Learned estimates of DFT results for known or invented materials (not first-principles results).

crystal & symmetry & method & remark & result \\
\hline
Y₃Cu₄Sn₄ & Immm & ML-DFT-r2SCAN & - & ρ(300 K) 20.6 micro-ohm cm \\
film of Mo(110) on C(110) (diamond structure) & - & ML-r²SCAN+rVV10 & this method failed a lab check & interfacial cleavage energy 5.64 J/m^2 \\
a-Ge₀.₅₅Zr₀.₂₆B₀.₁₉O₁.₉₀₅ & - & ML-r²SCAN+rVV10 & a learned potential made the glass & mass density (ρ) 4.00 g/cm³ \\
amorphous As22Ga22Ge15Se41 & - & ML-DFT-HSE06 & a learned potential made the glass & predicted gap without tail states 2.05 eV \\
PbPt/a-HfO₂, interfacial oxygen 2 nm⁻² & - & ML-DFT-r2SCAN & a learned potential made the glass & work of separation W_sep without relaxation 1.38 J/m^2 \\
GaAgTeSe & P1̄ & ML-r²SCAN+rVV10 & - & rigidity modulus 14.5 GPa \\
rhombohedral LaAlO₃(011̄2) deposited on Pb₂ZrTiO₆(110) [perovskite (100)] & - & ML-r²SCAN+rVV10 & this method failed a lab check & work of separation (WoS) 2.23 J/m^2 \\
Li₄TlBiO₆(103̄) surface & C2 & ML-DFT-r2SCAN & - & surface energy γ 0.79 J/m^2 \\
Mg₂Ni₃O₆(101̄) surface & C2/m & ML-DFT-r2SCAN & - & E_vac − E_VBM 5.03 eV \\
Ru₂ZnGe(110) surface & Fm3̄m & ML-RPBE & - & sulfur adsorption energy calculated with the RPBE functional -1.71 eV \\
TcSi₂O₆ & C2 & ML-DFT-r2SCAN & - & predicted E_gap 1.46 eV \\
Li5V2Sb3O15 & Pm-3 & ML-DFT-r2SCAN & - & effective mass (holes) 6.9 m_e \\